Estimates, from a fitted model

Columns: ML-estimated formation enthalpy [eV atom⁻¹]; ML-estimated Debye characteristic temperature [K]
RbCr(SeO4)2, -1.35 300
Er₂SCl₄, -2.50 210
VCu₂, 0.06 380
Re3Sb7, 0.02 290
Gd₂W, 0.09 190
GdNi₂Al, -0.50 300
Hg₀.₃Ni₁.₇H₀.₉₄, -0.02 370
Cu2PtSnSe4 (I-42m), -0.35 220
Eu1.8Gd0.2O3, -3.48 360
Cu₂SiO₄, -1.79 480
CrNi3, 0.00 480
Ge₂N₇, 0.42 460
Ag₂.₁Al₀.₉, -0.09 270
SrSb, -1.07 210
Nb₂Fe₃Si, -0.38 480
YZr₂F₁₁, -4.11 420